Estimated by a model fitted to DFT

ML-HSE06 hybrid DFT run on monoclinic HfO2 in P21/c, Nb on Hf's site next to Re on Hf's site finished: binding energy (positive if they attract) (Nb_Hf(-1) + Re_Hf(-2) → Nb_Hf–Re_Hf(-3)) = -0.16 eV
surrogate HSE06 hybrid DFT run on zinc-blende GaAs in F-43m, Ag on Ga's site next to interstitial H finished: binding energy (positive if they attract) (Fermi level at the conduction band's bottom) = 0.37 eV